Crystal, Space group, Case, Method, Remark, Result
TlKS, Pnma, "(210) surface, from the bulk band edges", ML-r2SCAN, -, VBM depth below vacuum 3.87 eV
In0.625Ga0.375As/Zn0.625Cd0.375Se on InAs(001), -, -, ML-HSE06 with spin–orbit coupling, this method failed a lab check, conduction band step from In0.625Ga0.375As to Zn0.625Cd0.375Se 0.53 eV
cubic CaYFe6Ir4, Im-3m, -, "ML-r2SCAN, quasi-harmonic to first order", -, α_V/3 at room temperature (r2SCAN) 8.9 ppm/K
amorphous Al25.9Sc8.1Nb2.3Si2.3O61.4, -, -, ML-r2SCAN, a learned potential made the glass, estimated energy gap including band tails 3.65 eV